Surrogate-model predictions

According to surrogate r2SCAN+rVV10, a film of SrMoO4(101) on SrWO4(112) has a work of separation of 0.67 J/m².
According to surrogate r2SCAN+rVV10, P6/mmm VB2(10-11) on Cmcm InVO4(010) (remark: this method failed a lab check: work of separation) has a work of separation of 1.51 J/m².
At the surrogate r2SCAN+rVV10 level, a film of Cu3VS4(100) on PrN(100) shows a work of separation of 1.26 J/m².
According to surrogate r2SCAN+rVV10, a film of FeNi3(111) on OsP2(010) (remark: this method failed a lab check: work of separation) has a work of separation of 3.79 J/m².